Q: What does ML-r2SCAN shifted to the HSE06 gap give for ordered Mo0.25W0.75O3 (R3m, No. 160)?
A: The n(E ⊥ c) at 589 nm is 2.4.

Q: What does ML-r2SCAN+rVV10 shifted to the HSE06 gap give for PuBr2F (R3m)?
A: The n(E ⊥ c) at 589 nm is 1.9.

Task: estimate the ML-r2SCAN+rVV10 shifted to the HSE06 gap result for FeAgP2Se6 (P-31c, No. 163).
Answer: n(E ⊥ c) at 589 nm 3.6

Task: estimate the ML-r2SCAN shifted to the HSE06 gap result for Ba2SnO4 (I4/mmm, No. 139).
Answer: n(E ⊥ c) at 589 nm 2.0

Task: estimate the ML-r2SCAN+rVV10 shifted to the HSE06 gap result for FrHBrF (P4/nmm).
Answer: n(E ⊥ c) at 589 nm 1.6

Task: estimate the ML-r2SCAN shifted to the HSE06 gap result for B2S3 (P42/mbc).
Answer: n(E ⊥ c) at 589 nm 2.5

Task: estimate the ML-r2SCAN+rVV10 shifted to the HSE06 gap result for Sc2Al6Te3O9 (P-3m1).
Answer: n(E ⊥ c) at 589 nm 2.4

Q: What does ML-r2SCAN shifted to the HSE06 gap give for AgAuCl4 (I4/mcm, No. 140)?
A: The n(E ⊥ c) at 589 nm is 2.7.

Task: estimate the ML-r2SCAN shifted to the HSE06 gap result for Co(IO3)3 (P6_3, No. 173).
Answer: n(E ⊥ c) at 589 nm 2.2

Q: What does ML-r2SCAN shifted to the HSE06 gap give for Ca2YCu3O6 (P4/mmm)?
A: The n(E ⊥ c) at 589 nm is 2.5.

Q: What does ML-r2SCAN shifted to the HSE06 gap give for SrCdBiH (P3m1, No. 156)?
A: The n(E ⊥ c) at 589 nm is 4.2.

Task: estimate the ML-r2SCAN+rVV10 shifted to the HSE06 gap result for RbMnErCl6 (P3m1, No. 156).
Answer: n(E ⊥ c) at 589 nm 1.7

Task: estimate the ML-r2SCAN+rVV10 shifted to the HSE06 gap result for FrLiPtCl6 (P312, No. 149).
Answer: n(E ⊥ c) at 589 nm 1.9

Task: estimate the ML-r2SCAN+rVV10 shifted to the HSE06 gap result for Ra2SbCl (R-3m, No. 166).
Answer: n(E ⊥ c) at 589 nm 2.9

Q: What does ML-r2SCAN shifted to the HSE06 gap give for Na3Ag3P2 (R-3m, No. 166)?
A: The n(E ⊥ c) at 589 nm is 4.0.

Q: What does ML-r2SCAN shifted to the HSE06 gap give for SrHfSc9V2O23 (I-4m2, No. 119)?
A: The n(E ⊥ c) at 589 nm is 2.4.

Q: What does ML-r2SCAN shifted to the HSE06 gap give for Ca2AlNbO6 (I4/m, No. 87)?
A: The n(E ⊥ c) at 589 nm is 2.1.

Q: What does ML-r2SCAN+rVV10 shifted to the HSE06 gap give for MgI2 (P4_2/nmc, No. 137)?
A: The n(E ⊥ c) at 589 nm is 2.0.

Q: What does ML-r2SCAN+rVV10 shifted to the HSE06 gap give for CaMgGe2Se6 (R3, No. 146)?
A: The n(E ⊥ c) at 589 nm is 3.0.

Task: estimate the ML-r2SCAN+rVV10 shifted to the HSE06 gap result for BaTb2S4 (I-42d, No. 122).
Answer: n(E ⊥ c) at 589 nm 2.7

Q: What does ML-r2SCAN+U shifted to the HSE06 gap give for ZnPtF6 (R-3, No. 148)?
A: The n(E ⊥ c) at 589 nm is 1.7.

Q: What does ML-r2SCAN shifted to the HSE06 gap give for Ra2ZnB6O12 (R-3)?
A: The n(E ⊥ c) at 589 nm is 1.7.

Q: What does ML-r2SCAN shifted to the HSE06 gap give for DyTa7O19 (P-6c2, No. 188)?
A: The n(E ⊥ c) at 589 nm is 2.2.

Q: What does ML-r2SCAN shifted to the HSE06 gap give for Sr3Hf3Al6Ge4O25 (R-3, No. 148)?
A: The n(E ⊥ c) at 589 nm is 1.9.